{"formula": "GaSb0.75As0.25/AlSb0.875P0.125 heterojunction on a (001) GaAs substrate", "xc": "ML-HSE06+SOC", "remark": "this method failed a lab check", "ΔEv (first layer relative to the second layer) [eV]": 0.37}
{"formula": "BaPdGe3", "sg": "I4mm", "case": "neutral V(Ba) defect, Ba-rich chemical potentials", "xc": "ML-r2SCAN meta-GGA", "E_form [eV]": 3.88}
{"formula": "FeF2", "sg": "Fm-3m", "xc": "ML-r²SCAN+U and HSE06", "static εr": 8.3}
{"formula": "Fm-3m ThP(100) on P4/nmm ThOTe(001)", "xc": "ML-r²SCAN+rVV10 with HSE06 band edges", "remark": "this method failed a lab check", "ΦBn [eV]": -0.36}
{"formula": "(1-20)-oriented Ba4TiSi6Ni2O19 surface", "sg": "P1", "xc": "ML-r2SCAN meta-GGA", "ionization potential [eV]": 3.13}
{"formula": "CaAl2Se4", "sg": "Cccm", "case": "interstitial H", "xc": "ML-HSE06 hybrid DFT", "remark": "further charges may be stable", "(+/0) CTL above the VBM [eV]": 1.90}
{"formula": "Sc2O3", "sg": "C2/m", "case": "Co on Sc's site, in the growth that favours it most", "xc": "ML-r²SCAN with HSE06 band edges", "remark": "further charges may be stable", "E_form (EF at midgap) [eV]": 0.63}
{"formula": "Al0.9375Ga0.0625As0.25P0.75/Zn0.8125Cd0.1875S0.5625Te0.4375 heterojunction on a (110) GaAs substrate", "xc": "ML-HSE06+SOC", "remark": "this method failed a lab check", "ΔEv (first layer relative to the second layer) [eV]": -0.21}
{"formula": "SrCuOSe", "sg": "P63mc", "xc": "ML-r2SCAN meta-GGA", "shear elastic modulus [GPa]": 23.0}
{"formula": "Nd3ScO6", "sg": "R-3", "xc": "ML-r2SCAN meta-GGA", "remark": "without LO-TO splitting", "ω_max(Γ) [cm⁻¹]": 607}
{"formula": "(0001)-oriented LiSb2Se4 surface", "sg": "R-3m", "xc": "ML-r²SCAN+D4", "E_vac − EF [eV]": 5.51}
{"formula": "AgGa5Te8", "sg": "P-42m", "case": "neutral V(Te) defect, Te-rich chemical potentials", "xc": "ML-r2SCAN meta-GGA", "E_form [eV]": 1.53}